Machine-learning estimates, not calculations

a Ba (110) coating on B-type pentoxide-type Nb2O5 (111) was studied in surrogate r²SCAN+rVV10 (remark: this method failed a lab check: a work of adhesion's change between two substrates), where its interface separation energy equals 1.93 J/m^2.
Within surrogate r²SCAN+rVV10, cubic HfN (100)/NaTl-type LiGa (111) is found to have a work of separation per unit area of 1.24 J/m^2.
P42/nmc ZrO2(001) on P21/c NdS2(010) was studied in surrogate r²SCAN+rVV10, where its work of separation per unit area equals 0.94 J/m^2.
a Pt (001) coating on Ta-ended CuAl2-type Ta2B (001) was studied in surrogate r²SCAN+rVV10 (remark: this method has passed no lab check, and failed one on pairs that react), where its interface separation energy equals 6.32 J/m^2.
Fm-3m TaC(100) on Pbca HfO2(010) was studied in surrogate r²SCAN+rVV10 (remark: this method failed a lab check: work of separation), where its work of separation per unit area equals 1.74 J/m^2.
an Ir (111) coating on W-ended tungsten carbide-type WC (0001) was studied in surrogate r²SCAN+rVV10 (remark: this method has passed no lab check, and failed one on pairs that react), where its interface separation energy equals 6.11 J/m^2.
Within surrogate r²SCAN+rVV10, bcc Ta (111)/hexagonal Sm (0001) is found to have a work of separation per unit area of 3.18 J/m^2.
Fm-3m YH2(111) on I4/mmm In(101) was studied in surrogate r²SCAN+rVV10, where its work of separation per unit area equals 1.28 J/m^2.
Within surrogate r²SCAN+rVV10, P63/mmc C(0001) on Pnma NiSi(111) is found to have a work of separation per unit area of 0.73 J/m^2.
Within surrogate r²SCAN+rVV10, hexagonal K3Bi (10-10)/tetragonal AgInSe2 (103) is found to have a work of separation per unit area of 0.79 J/m^2.
Within surrogate r²SCAN+rVV10, I-42d MgSiAs2(110) on Fd-3m Ge(100) is found to have a work of separation per unit area of 0.98 J/m^2.
Within surrogate r²SCAN+rVV10, hexagonal ZrB2 (0001)/monoclinic MoO2 (100) is found to have a work of separation per unit area of 3.45 J/m^2.
Within surrogate r²SCAN+rVV10, cubic FeRh (111)/orthorhombic PtGe (001) is found to have a work of separation per unit area of 3.08 J/m^2.
I41md TaAs(103) on P41212 TeO2(110) was studied in surrogate r²SCAN+rVV10 (remark: this method failed a lab check: work of separation), where its work of separation per unit area equals 0.99 J/m^2.
I41md TaP(001) on P63/mmc Ru(0001) was studied in surrogate r²SCAN+rVV10, where its work of separation per unit area equals 5.83 J/m^2.
tetragonal V5Si3 (110)/cubic RbHgF3 (110) was studied in surrogate r²SCAN+rVV10 (remark: this method failed a lab check: work of separation), where its work of separation per unit area equals 3.23 J/m^2.
a Mo (110) coating on C-ended antiperovskite-type Ti3AlC (111) was studied in surrogate r²SCAN+rVV10 (remark: this method has passed no lab check, and failed one on pairs that react), where its interface separation energy equals 5.39 J/m^2.
rock-salt ThSe (100)/tetragonal SnF4 (001) was studied in surrogate r²SCAN+rVV10 (remark: this method failed a lab check: work of separation), where its work of separation per unit area equals 4.45 J/m^2.
hexagonal HfB2 (0001)/rhombohedral NaTmS2 (10-14) was studied in surrogate r²SCAN+rVV10 (remark: this method failed a lab check: work of separation), where its work of separation per unit area equals 2.16 J/m^2.
Fm-3m RbH(110) on I4mm Pb2ZrTiO6(100) [perovskite (110)] was studied in surrogate r²SCAN+rVV10, where its work of separation per unit area equals 1.03 J/m^2.
Within surrogate r²SCAN+rVV10, orthorhombic YGe (001)/cubic TmAu (110) is found to have a work of separation per unit area of 1.88 J/m^2.
Within surrogate r²SCAN+rVV10, CsCl-type HoHg (100)/cubic ScNiSb (110) (remark: this method failed a lab check: work of separation) is found to have a work of separation per unit area of 2.44 J/m^2.
Within surrogate r²SCAN+rVV10, P6/mmm YGa2(10-11) on I4/mmm BaO2(110) (remark: this method failed a lab check: work of separation) is found to have a work of separation per unit area of 0.8 J/m^2.
Within surrogate r²SCAN+rVV10, C2221 BaNb2O6(010) on R-3c NaNO3(10-14) is found to have a work of separation per unit area of 0.47 J/m^2.